Machine-learning estimates, not calculations

2H-AlN, vacant N site next to a N vacancy / ML-estimated HSE06 / binding energy for v_N(-1) + v_N(-1) → v_N–v_N(-2) 0.97 eV
zinc-blende AlAs in F-43m, Ga_Al substitutional defect and the Te-on-As substitution side by side / ML-estimated HSE06 / neutral-state association energy 0.08 eV
zinc-blende ZnTe, substitutional Fe on the Zn sublattice beside substitutional Ag on the Zn sublattice / ML-predicted HSE06 / binding energy for all-neutral constituents 0.22 eV
β-Ga2O3, Be atom occupying a Ga site next to Ta substituting for Ga / estimated HSE06 / binding energy (positive if they attract) (Fermi level at mid-gap) 1.08 eV
monoclinic HfO2, As at a Hf site next to an Y atom occupying a Hf site / ML-estimated HSE06 / E_B (neutral) 3.54 eV
monoclinic ZrO2, S_O-V_Zr complex / estimated HSE06 / defect-pair binding energy for S_O(0) + v_Zr(-2) → S_O–v_Zr(-2) 4.08 eV
SiGe, ordered as zinc blende (the real alloy is random), In_Ge substitution next to Y substituting for Ge / ML-estimated HSE06 / binding energy evaluated at the conduction band's bottom -0.3 eV
HfZrO4 in Pc, Ag atom occupying a Hf site next to Zn on the Zr site, an ordered alloy / surrogate HSE06 / energy gain upon Ag_Hf(0) + Zn_Zr(+1) → Ag_Hf–Zn_Zr(+1) 0.93 eV
4H-SiC, Li_i interstitial beside Be in place of one Si atom / surrogate HSE06 / binding energy associated with Be_Si(-2) + Li_i(+1) → Be_Si–Li_i(-1) 2.1 eV
zircon (ZrSiO4), W substituting for Si immediately neighbouring one Ni atom in an interstitial position / surrogate HSE06 / association energy for W_Si(-1) + Ni_i(0) → W_Si–Ni_i(-1) 1.01 eV
cuprite Cu2O, germanium in place of one copper atom paired with germanium on the copper site / estimated HSE06 / stabilization energy of the pair in Ge_Cu(0) + Ge_Cu(0) → Ge_Cu–Ge_Cu(0) 0.48 eV
zinc-blende GaAs in F-43m, nearest-neighbour pair of one Cl atom in an interstitial position and Mg occupying one Ga site / ML-estimated HSE06 / binding energy (attraction positive) for Mg_Ga(-1) + Cl_i(-1) → Mg_Ga–Cl_i(-2) 0.11 eV